Learned estimates of DFT results for known or invented materials (not simulated directly).

a-B2Ba2O5/1L-WSe2 interface by ML-r2SCAN with hybrid band edges (remark: a learned potential made the glass; this method failed a lab check) => ΔE_c (B2Ba2O5 minus WSe2) 2.97 eV
a-Zn0.9Ga0.1O1.05/In2AsP interface by ML-r2SCAN with hybrid band edges (remark: a learned potential made the glass; this method failed a lab check) => ΔE_c (Zn0.9Ga0.1O1.05 minus In2AsP) 0.49 eV